Estimates for ideal, clean interfaces

Cu15Si4(110) on a LaCd(110) substrate; ML-estimated r²SCAN+rVV10; work of separation (WoS): 2.53 J/m^2
I4/mmm Hf3Te2(001) on P6222 TaGe2(10-11); ML-estimated r²SCAN+rVV10; work of separation (WoS): 0.77 J/m^2
Ta(110) on a PtCoO2(0001) substrate; ML-estimated r²SCAN+rVV10; work of separation (WoS): 7.24 J/m^2
ZnGa2O4(110) on a Li2S(110) substrate; ML-estimated r²SCAN+rVV10; work of separation (WoS): 1.37 J/m^2
R-3m GeSb2Te4(0001) on P63/mmc MoTe2(0001); ML-estimated r²SCAN+rVV10; work of separation (WoS): 0.27 J/m^2
TaTe4(100) on a Ba2ZrO4(001) substrate; ML-estimated r²SCAN+rVV10 (remark: this method failed a lab check: work of separation); work of separation (WoS): 0.41 J/m^2
ZrOS(100) on an AlP(111)A substrate; ML-estimated r²SCAN+rVV10; work of separation (WoS): 1.74 J/m^2
NbRh3(110) on a BiO2(100) substrate; ML-estimated r²SCAN+rVV10 (remark: this method failed a lab check: work of separation); work of separation (WoS): 3.85 J/m^2
Zr2Si(001) on a NaI(100) substrate; ML-estimated r²SCAN+rVV10 (remark: this method failed a lab check: work of separation); work of separation (WoS): 0.66 J/m^2
Fe(110) in contact with WO3(010) (monoclinic tungsten trioxide structure); ML-estimated r²SCAN+rVV10 (remark: this method failed a lab check: a work of adhesion's change between two substrates); interfacial cleavage energy: 1.48 J/m^2
P213 CoSi(110) on R-3m RbHoO2(10-14); ML-estimated r²SCAN+rVV10 (remark: this method failed a lab check: work of separation); work of separation (WoS): 0.98 J/m^2
SrSnO3(010) on a SrHfO3(010) substrate; ML-estimated r²SCAN+rVV10; work of separation (WoS): 3.21 J/m^2